Estimated by a model fitted to DFT

Crystal & Theory & Remark & Work of separation [J m-2] \\
\hline
tetragonal BaTiO$_3$(110)/orthorhombic GdScO$_3$(100) interface & ML-estimated r²SCAN+rVV10 & - & 2.83 \\
body-centered cubic Ta(111)/hexagonal La(0001) interface & ML-estimated r²SCAN+rVV10 & - & 3.06 \\
anti-K2NiF4-type Ca$_4$P$_2$O(110)/rhombohedral Sr$_2$NI(10$\bar{1}$4) interface & ML-estimated r²SCAN+rVV10 & - & 0.56 \\
hexagonal HfB$_2$(0001)/L12 TmIn$_3$(111) interface & ML-estimated r²SCAN+rVV10 & - & 3.58 \\
Fm-3m Ac(111) on P63mc MoN(10-10) & ML-estimated r²SCAN+rVV10 & - & 2.65 \\
trigonal Sc$_2$C(0001)/hexagonal TaSi$_2$(0001) interface & ML-estimated r²SCAN+rVV10 & - & 3.59 \\
face-centered cubic Pt(111)/trigonal SnSe$_2$(0001) interface & ML-estimated r²SCAN+rVV10 & this method failed a lab check: work of separation & 1.64 \\
Pm-3m TiIr3(111) on Fm-3m PbTe(111) & ML-estimated r²SCAN+rVV10 & this method failed a lab check: work of separation & 1.8 \\
hexagonal Sr(0001)/tetragonal Sr$_4$P$_2$O(101) interface & ML-estimated r²SCAN+rVV10 & this method failed a lab check: work of separation & 0.68 \\
P-3m1 SiTe2(10-10) on Cmc21 MoP2(111) & ML-estimated r²SCAN+rVV10 & - & 1.12 \\
cubic Mo$_3$Si(100)/orthorhombic CaAg(010) interface & ML-estimated r²SCAN+rVV10 & - & 2.34 \\
hexagonal WB$_2$(10$\bar{1}$2)/tetragonal RbAlF$_4$(100) interface & ML-estimated r²SCAN+rVV10 & this method failed a lab check: work of separation & 0.65 \\
P4/nmm TaMoN(001) on Pnnm CaCl2(100) & ML-estimated r²SCAN+rVV10 & this method failed a lab check: work of separation & 0.43 \\
P63/mmc ZrNi3(10-10) on I41md TaP(001) & ML-estimated r²SCAN+rVV10 & - & 5.09 \\
Cmmm Nb5B6(010) on P-6m2 MoC(10-10) & ML-estimated r²SCAN+rVV10 & - & 5.46 \\
C49 ZrSi$_2$(010)/orthorhombic GeAsSe(001) interface & ML-estimated r²SCAN+rVV10 & this method failed a lab check: work of separation & 2.14 \\
CoAl(110) coating on NaCl(110) & ML-estimated r²SCAN+rVV10 & this method failed a lab check: a work of adhesion's change between two substrates & 0.47 \\
tetragonal Ta$_2$Se(001)/anosovite-type Ta$_3$N$_5$(110) interface & ML-estimated r²SCAN+rVV10 & this method failed a lab check: work of separation & 0.52 \\
V(110) on ZnO(11−20) (wurtzite structure) & ML-estimated r²SCAN+rVV10 & this method failed a lab check: a work of adhesion's change between two substrates & 3.2 \\
TaN(10$\bar{1}$0) (P$\bar{6}$m2)/B2 ThTe(100) interface & ML-estimated r²SCAN+rVV10 & - & 3.33 \\
face-centered cubic Pt(100)/cubic LaSn$_3$(111) interface & ML-estimated r²SCAN+rVV10 & - & 3.75 \\
CaF2-type NiSi$_2$(110)/monoclinic InTaO$_4$(110) interface & ML-estimated r²SCAN+rVV10 & this method failed a lab check: work of separation & 1.37 \\
Pm-3n Mo3Ga(100) on I4/mmm TaNi2(112) & ML-estimated r²SCAN+rVV10 & - & 4.86 \\
cubic NiAl(110)/orthorhombic CaZrO$_3$(001) interface & ML-estimated r²SCAN+rVV10 & this method failed a lab check: work of separation & 1.36 \\